Predictions of a model fitted to DFT (not simulated directly)

ML-r²SCAN+rVV10 predicts that glassy Si21Sb15P20Se44 (remark: a learned potential made the glass) has a formation energy of -0.2 eV/atom. ML-r²SCAN+rVV10 predicts that glassy (Al2O3)0.38(Sc2O3)0.35(La2O3)0.27 (remark: a learned potential made the glass) has a formation energy of -3.6 eV/atom. ML-DFT (r2SCAN) predicts that melt-quenched amorphous W47Cu16Fe12B25 (remark: a learned potential made the glass) has a formation energy of 0.2 eV/atom. ML-r²SCAN+rVV10 gives amorphous Ge44Se51Te5 (remark: a learned potential made the glass) a formation energy of -0.1 eV/atom. ML-r²SCAN+rVV10 predicts that glassy (Ta2O5)0.722(In2O3)0.13(TiO2)0.148 (remark: a learned potential made the glass) has a formation energy of -2.9 eV/atom. ML-r²SCAN+rVV10 predicts that glassy Ge4Se96 (remark: a learned potential made the glass) has a formation energy of 0.1 eV/atom. ML-r²SCAN+rVV10 predicts that glassy (La2O3)0.84(In2O3)0.16 (remark: a learned potential made the glass) has a formation energy of -3.4 eV/atom. ML-r²SCAN+rVV10 gives glassy As23P36Te41 (remark: a learned potential made the glass) a formation energy of 0.2 eV/atom. ML-r²SCAN+rVV10 predicts that amorphous Ta47Y44Ti9 oxide (remark: a learned potential made the glass) has a formation energy of -3.5 eV/atom. ML-r²SCAN+rVV10 gives glassy (Ta2O5)0.79(Al2O3)0.21 (remark: a learned potential made the glass) a formation energy of -3.1 eV/atom. ML-r²SCAN+rVV10 predicts that amorphous Hf62Zr20Nb18 oxide (remark: a learned potential made the glass) has a formation energy of -3.5 eV/atom. ML-r²SCAN+rVV10 gives amorphous Ba68Si23Hf9 oxide (remark: a learned potential made the glass) a formation energy of -3.2 eV/atom. ML-r²SCAN+rVV10 gives glassy Al0.82La0.18O1.091N0.273 (remark: a learned potential made the glass) a formation energy of -2.9 eV/atom. ML-DFT (r2SCAN) gives melt-quenched amorphous Zr47Ni36Mo17 (remark: a learned potential made the glass) a formation energy of -0.1 eV/atom. ML-r²SCAN+rVV10 predicts that amorphous Ta48Al38Si14 oxide (remark: a learned potential made the glass) has a formation energy of -3.1 eV/atom. ML-r²SCAN+rVV10 gives melt-quenched amorphous Ta (3.254 g/cc) (remark: a learned potential made the glass) a formation energy of 0.4 eV/atom. ML-r²SCAN+rVV10 gives a-In0.54Ta0.22Sn0.21W0.03Ox (remark: a learned potential made the glass) a formation energy of -2.1 eV/atom. ML-r²SCAN+rVV10 gives amorphous Sb20In15Te65 (remark: a learned potential made the glass) a formation energy of -0.1 eV/atom. ML-r²SCAN+rVV10 predicts that glassy (SnO2)0.575(Ga2O3)0.25(ZnO)0.175 (remark: a learned potential made the glass) has a formation energy of -1.8 eV/atom. ML-r²SCAN+rVV10 predicts that glassy (Al2O3)0.391(Li2O)0.391(HfO2)0.182(Nb2O5)0.036 (remark: a learned potential made the glass) has a formation energy of -3.0 eV/atom. ML-r²SCAN+rVV10 gives amorphous Al40Sn33Zn27 oxide (remark: a learned potential made the glass) a formation energy of -2.3 eV/atom. ML-DFT (r2SCAN) gives glassy Ga58Si42 (remark: a learned potential made the glass) a formation energy of 0.2 eV/atom. ML-r²SCAN+rVV10 gives melt-quenched amorphous Ga92B8 (2.255 g/cc) (remark: a learned potential made the glass) a formation energy of 0.2 eV/atom. ML-DFT (r2SCAN) gives amorphous Fe69P16Si10W5 (remark: a learned potential made the glass) a formation energy of -0.1 eV/atom. ML-r²SCAN+rVV10 predicts that amorphous Zr38As12Te38S12 (remark: a learned potential made the glass) has a formation energy of -0.8 eV/atom. ML-r²SCAN+rVV10 gives glassy In32C61O7 (2.287 g/cc) (remark: a learned potential made the glass) a formation energy of 0.1 eV/atom. ML-r²SCAN+rVV10 predicts that amorphous C49H28La23 at 2.476 g/cm³ (remark: a learned potential made the glass) has a formation energy of -0.3 eV/atom. ML-r²SCAN+rVV10 predicts that amorphous Si8Te92 (remark: a learned potential made the glass) has a formation energy of 0.1 eV/atom. ML-r²SCAN+rVV10 predicts that glassy In61Te39 (remark: a learned potential made the glass) has a formation energy of -0.2 eV/atom. ML-r²SCAN+rVV10 gives glassy Ge81N12H7 (at.%, 2.344 g/cc) (remark: a learned potential made the glass) a formation energy of 0.2 eV/atom. ML-r²SCAN+rVV10 gives glassy In18Te44S38 (remark: a learned potential made the glass) a formation energy of -0.2 eV/atom. ML-DFT (r2SCAN) gives melt-quenched amorphous Ni73La21P6 (remark: a learned potential made the glass) a formation energy of -0.3 eV/atom.